Properties predicted by machine learning for known or invented materials (not first-principles results)

We ran ML-r2SCAN+D3 on a-Si₀.₁₈As₀.₀₅Se₀.₆₇S₀.₁ (remark: a learned potential made the glass) and found that its formation energy is -0.21 eV/atom. We ran ML-HSEsol on ordered AgGa₀.₅Al₀.₅Se₁.₉₃₇₅S₀.₀₆₂₅ (No. 1) and found that its predicted band gap is 1.89 eV. When Tb₂MgS₄ (No. 29) is calculated with ML-DD-RSH-CAM with spin-orbit coupling (remark: 4f levels left out), the predicted band gap is 2.56 eV. We ran ML-r2SCAN on a-ZrO₂ with a crystalline Pt₃Nb overlayer (remark: a learned potential made the glass; this method failed a lab check) and found that its effective workfunction Φ_eff is 4.55 eV.